Estimated by a model fitted to DFT

formula  symmetry  system  method  remark  result
wurtzite BeO  -  P on Be's site next to P on O's site  ML-estimated HSE06  -  binding energy evaluated at the valence band's top -3.2 eV
GaSb  -  vacancy-assisted Ba on Ga sites (with V_Ga) in the -4 charge state, zinc-blende  ML-estimated HSE06  -  kinetic barrier to long-range diffusion 2.32 eV
diamond cubic Si  Fd-3m  Ag at a site normally held by Si with C at a site normally held by Si as its nearest neighbour  ML-predicted HSE06  shallow levels aren't counted  transition level above valence band (+1/0) 0.11 eV
zircon-type HfSiO4  -  interstitial Cu atom next to Sn substituting for Si  ML-HSE06  -  binding energy at E_F = the conduction band's bottom 0.2 eV
beta-Ga2O3  C2/m  Al_Ga-Na_Ga complex  ML-predicted HSE06  -  defect-pair binding energy for Al_Ga(0) + Na_Ga(-1) → Al_Ga–Na_Ga(-1) 0.08 eV
zinc-blende GaAs  -  Ag atom occupying a Ga site next to substitutional Te on the As sublattice  ML-HSE06  shallow levels aren't counted  transition level above valence band (0/-1) 0.3 eV
monoclinic ZrO2  -  Na at a Zr site next to Sc in place of one Zr atom  ML-estimated HSE06  -  complex binding energy for total charge -1 0.82 eV
quartz-type GeO2  -  S on the O site beside a Ca_Ge substitution  ML-predicted HSE06  shallow levels aren't counted  -1/-2 charge-state transition energy above the VBM 3.66 eV
anatase TiO2  I41/amd  first-neighbour pair formed by N on the O sublattice and Mn substituting for Ti  ML-predicted HSE06  shallow levels aren't counted  charge transition level (+3/+1) below the conduction band minimum 1.43 eV
rutile SnO2  -  C occupying one Sn site adjacent to the O vacancy  ML-predicted HSE06  -  binding energy (positive if they attract) (Fermi level at mid-gap) 1.71 eV
monoclinic HfO2  P21/c  Nb atom occupying a Hf site paired with Ti at a Hf site  estimated HSE06  shallow levels aren't counted  ε(-2/-3) − E_V 5.49 eV
hexagonal La2O3  P-3m1  silicon replacing a lanthanum atom next to interstitial lithium  ML-estimated HSE06  -  binding energy (positive if they attract) (Si_La(+1) + Li_i(+1) → Si_La–Li_i(+2)) 0.43 eV
diamond-cubic germanium  No. 227  pair made of vanadium at an interstitial site and substitutional bismuth  ML-HSE06  -  association energy for (Bi_Ge–vanadium_i) (q = 0) from Bi_Ge (q = +1) + vanadium_i (q = 0) + e⁻ (> 0 is attractive) 0.39 eV
zinc-blende CdTe  -  single Si atom replacing Te next to substitutional Fe on the Cd site  surrogate HSE06  shallow levels aren't counted  transition level above valence band (+1/0) 0.1 eV
β-Si3N4  -  O on N's site next to interstitial N  ML-predicted HSE06  -  binding energy when E_F lies at the valence band's top -1.3 eV
zinc-blende ZnS  F-43m  K atom at an interstitial site beside an Y_Zn substitution  ML-predicted HSE06  -  binding energy (positive if they attract) (Y_Zn(+1) + K_i(-1) → Y_Zn–K_i(0)) 0.94 eV
Y2O3  Ia-3  Mn substituting Y and migrating via a Y vacancy with charge -1, bixbyite  ML-estimated HSE06  -  diffusion barrier 2.77 eV
SiC  -  Sc(C) diffusing via V(C) in charge state -1, 3C  ML-predicted r2SCAN  -  kinetic barrier to long-range diffusion 4.82 eV
zincite (ZnO)  -  single N atom replacing O adjacent to interstitial Be  ML-estimated HSE06  -  E_B (neutral) 2.94 eV
GaP  -  Li_Ga + V_Ga complex in charge state -5, zinc-blende  estimated r2SCAN  -  migration barrier 1.8 eV
C  Fd-3m  Y-on-C substitution adjacent to a single O atom replacing C  estimated HSE06  shallow levels aren't counted  energy of the 0/-1 transition above the valence band top 3 eV
bulk 2H-WS2  -  diffusing Be interstitials carrying total charge +2  estimated r2SCAN  -  energy barrier for diffusion (excluding formation) 0.62 eV
zinc-blende SiGe  F-43m  single Se atom replacing Ge directly beside the Sb-on-Si substitution, an ordered alloy  ML-predicted HSE06  -  binding energy (positive if they attract) (between neutral defects) 0.86 eV
wurtzite AlN  -  Mn on Al's site next to Y on Al's site  estimated HSE06  shallow levels aren't counted  (0/-1) level measured from the valence band maximum 2.44 eV
LaAlO3  -  Fe on interstitial sites in charge state 0, rhombohedral  surrogate r2SCAN  -  migration energy 1.13 eV
alpha-Al2O3  -  Cd in place of one Al atom paired with Ti on the Al site  ML-estimated HSE06  shallow levels aren't counted  CBM-referenced depth of ε(-1/-2) 1.36 eV
HfZrO4  Pc  W on Hf's site next to interstitial Li, an ordered alloy  ML-HSE06  shallow levels aren't counted  +3/+2 level relative to the VBM 3 eV
wurtzite GaN  -  O at an interstitial site next to Cl substituting for N  ML-estimated HSE06  -  binding energy (attraction positive) for Cl_N(+2) + O_i(0) → Cl_N–O_i(+2) 0.08 eV
cubic In2O3  -  S substituting for O adjacent to N substituting for O  estimated HSE06  -  binding energy (positive if they attract) (N_O(-1) + S_O(0) → N_O–S_O(-1)) 0.15 eV
alpha-quartz SiO2  P3221  interstitial Fe directly beside the C_Si substitutional defect  estimated HSE06  -  energy lowering upon pairing, C_Si(0) + Fe_i(+2) → C_Si–Fe_i(+2) 1.52 eV
ZnTe (zinc telluride)  #216  substitutional Be on the Zn site adjacent to a vanadium interstitial defect  ML-HSE06 hybrid DFT  shallow levels aren't counted  transition level above valence band (0/-1) 2.2 eV
fluorite CeO2  -  Mg at a Ce site next to interstitial N  surrogate HSE06  shallow levels aren't counted  ε(-2/-3) − E_V 2.71 eV